Surrogate-model predictions

surrogate r2SCAN+rVV10 gives tetragonal GeO₂(100) with a BiF₃(100) overlayer a work of separation of 0.83 J/m2.
surrogate r2SCAN+rVV10 gives Al(111) with a V(110) overlayer a work of separation of 4.24 J/m2.
surrogate r2SCAN+rVV10 predicts that Fm-3m K2Se(111) on Fm-3m KBr(100) has a work of separation of 0.24 J/m2.
surrogate r2SCAN+rVV10 gives Ag(100) with a FeNi₃(110) overlayer a work of separation of 2.68 J/m2.
surrogate r2SCAN+rVV10 gives ScAlN₂(010) [wurtzite (10-10)] with a CaAl₄O₇(11-1) overlayer a work of separation of 1.99 J/m2.
surrogate r2SCAN+rVV10 predicts that GeSe(001) with a Nb(110) overlayer (remark: this method failed a lab check: work of separation) has a work of separation of 2.77 J/m2.
surrogate r2SCAN+rVV10 gives La₂SiO₅(010) with a Te₃SeO₈(001) overlayer a work of separation of 0.67 J/m2.
surrogate r2SCAN+rVV10 gives CaAl₄O₇(100) with a ZrTe₂(0001) overlayer (remark: this method failed a lab check: work of separation) a work of separation of 0.31 J/m2.
surrogate r2SCAN+rVV10 gives NbB(010) with a Cr₂AlC(0001) overlayer a work of separation of 4.97 J/m2.
surrogate r2SCAN+rVV10 gives LaB₆(111) with a Ti₃AlC₂(0001) overlayer a work of separation of 3.85 J/m2.
surrogate r2SCAN+rVV10 gives hexagonal CdS(11-20) with a Ni₃Si(100) overlayer (remark: this method failed a lab check: work of separation) a work of separation of 2.71 J/m2.
surrogate r2SCAN+rVV10 predicts that CeO₂(110) with a ZnO(11-20) overlayer has a work of separation of 1.05 J/m2.
surrogate r2SCAN+rVV10 gives Fe₃O₄(100) with a TiSi₂(001) [Fddd] overlayer a work of separation of 2.31 J/m2.
surrogate r2SCAN+rVV10 gives Ni₃B(010) with an ErSb(100) overlayer a work of separation of 2.8 J/m2.
surrogate r2SCAN+rVV10 predicts that PtS(101) with a Sc₄C₃(100) overlayer has a work of separation of 2.75 J/m2.
surrogate r2SCAN+rVV10 gives KTbS₂(0001) with a Nb(111) overlayer (remark: this method failed a lab check: work of separation) a work of separation of 0.57 J/m2.